Estimates, from a fitted model

Each compound, then its ML-estimated mean atomic volume [Å³]
AuGa₇Ba₂ | 22.5
K6Sr5SnW6O28 | 15.41
NbScZr₃Sr₂O₁₂ | 13.05
Ag₂ZnGe₂H₁₂O₆F₁₂ | 10.54
Y₂LiSi₂S₂O₅ | 14.94
Li0.7Na0.3BF4 | 11.92
Mn5As3BrO12 | 13.38
Ta₄Na₁₃N₁₀Cl₃ | 16.78
NiCs₃H₅ (space group P4/mbm) | 22.4
Gd₀.₇Sm₀.₃InPd | 21.9
Ag₃Cd₂ClO₃ (space group Pnma) | 16.34
CuAsH₄O₅F | 9.85
Hf2Ti2N3 | 12.06
MgNd₂O₄ | 13.24
HgGaS₄N₄ | 21.9
CuH₄Cl₂O₈ | 11.04
Nb₂S₃ | 17.72
Cu₉Ca₃Ce₂As₇ | 18.05
DyK₃Ge₂O₇ | 16.51
Tm₃B₂P₅ | 17.97
AuBaH₄FO₄ | 11.91
La₃Ge₂S₈Br | 24.3
Te₃H₄S₃ | 19.45
Sc₂Eu₃O₆ | 14.25